Q: What does ML-r2SCAN with HSE06 band edges give for a MoPt2Si3 contact on GaSb(110) (remark: this method failed a lab check)?
A: The n-type Schottky barrier height is 0.39 eV.

Q: What does ML-r2SCAN+rVV10 with HSE06 band edges give for a Mg-for-In substitution in HgInLiS6Zn3 in Pm, #6 (remark: further charges may be stable)?
A: The trap level Et − Ev (−/0) is 0.22 eV.

Q: What does ML-r²SCAN give for Bi2NiO4 in P42/mbc (temperature: 300)?
A: The average lattice thermal conductivity κL at 300 K without isotope scattering (Boltzmann transport equation, r2SCAN) is 3.17 W/m-K.

Q: What does ML-r2SCAN+rVV10 give for the As4CdGeIn2 (100) surface in I-42m, #121?
A: The ionization potential is 5.06 eV.

Q: What does ML-r²SCAN give for CuMgRhZn in F-43m, #216?
A: The E_f is -0.31 eV/atom.

Task: estimate the ML-r2SCAN+rVV10 with HSE06 band edges result for Fm-3m Li2Se(110) on F-43m CdSe(110).
Answer: band offset VBM(Li2Se) − VBM(CdSe) -0.38 eV

Q: What does ML-HSE06 with spin–orbit coupling give for the GaSb0.1875As0.8125/Ga0.75Al0.25As interface, coherently strained to (001)-oriented GaAs (remark: this method failed a lab check)?
A: The band offset CBM(Al0.25Ga0.75As) − CBM(GaAs0.8125Sb0.1875) is 0.18 eV.

Q: What does ML-r²SCAN give for the Cu3OTa3 (111) surface in Fd-3m, #227?
A: The F adsorption energy (r2SCAN) is -2.54 eV.

Task: estimate the ML-r2SCAN+rVV10 result for (SnO2)0.53(ZnO)0.37(MgO)0.1 glass (remark: a learned potential made the glass).
Answer: formation energy per atom -1.80 eV/atom

Task: estimate the ML-r²SCAN result for Ag3Pt on HfSiO4 (remark: a learned potential made the glass).
Answer: unrelaxed work of adhesion 0.45 J/m^2

Q: What does ML-r2SCAN+rVV10 give for SrLaPt in Pnma?
A: The elastic shear modulus is 14.8 GPa.

Task: estimate the ML-r2SCAN+rVV10 with HSE06 band edges result for a Tb-for-Bi substitution in Bi2HgK4 in R-3m, #166 (optimal growth conditions for forming the defect) (remark: further charges may be stable).
Answer: defect formation energy at mid-gap 2.85 eV

Q: What does ML-r2SCAN+rVV10 give for BaBiSb in Cmcm, #63?
A: The E_f is -0.84 eV/atom.

Task: estimate the ML-r2SCAN+rVV10 with HSE06 band edges result for Cmc21 Cs2S3(010) on R-3m Th3N4(0001), fit 2.
Answer: band offset VBM(Cs2S3) − VBM(Th3N4) -0.54 eV

Task: estimate the ML-HSE result for the Am2HfO6Zn (001) surface in P2_1/c, #14 (from the bulk band edges).
Answer: ionization potential 5.51 eV

Q: What does ML-r²SCAN give for a neutral Ca vacancy in CaZnGe3O8 in P-1 (Ca-rich)?
A: The energy of formation is 11.23 eV.

Task: estimate the ML-r²SCAN result for Cu and Mg on each other's sites in La6Mg2Zn5Cu6Pt5 in Pmm2 (charge: 0).
Answer: formation energy of a close antisite pair 0.33 eV

Q: What does ML-HSE give for Mg on In's site in In3AlSb4 in I-42m (remark: further charges may be stable)?
A: The trap level Et − Ev (−/0) is 0.02 eV.

Task: estimate the ML-r²SCAN result for a neutral Ni vacancy in Al16Cu2Ni13Pd6SrTa in P4mm, #99 (Ni-rich conditions).
Answer: energy of formation 0.60 eV

Q: What does ML-r2SCAN, quasi-harmonic to first order give for WC-type hafnium(III) nitride?
A: The r²SCAN orientation-averaged coefficient of linear thermal expansion at 300 K is 5.5 ×10⁻⁶ K⁻¹.

Task: estimate the ML-r2SCAN+rVV10 result for Fm-3m Al(110) on Fm-3m CaSe(100) (remark: this method failed a lab check).
Answer: work of separation (WoS) 0.57 J/m^2

Task: estimate the ML-r2SCAN+rVV10 result for the Li3PO4(110)–Sb(0001) interface (remark: this method failed a lab check).
Answer: interfacial cleavage energy 0.21 J/m^2

Q: What does ML-r2SCAN+rVV10 give for Br2H7MoSb9 in P-1, #2?
A: The effective mass of a hole (m*h) is 1.92 m_0.

Task: estimate the ML-RPBE result for the Ag2Cl4Zn (100) surface in Pnma, #62.
Answer: adsorption energy of atomic hydrogen at the GGA-RPBE level 1.36 eV